Cs2Cu2ScO6 (space group Amm2) by ML-r²SCAN+rVV10 → spin polarisation of current 42 %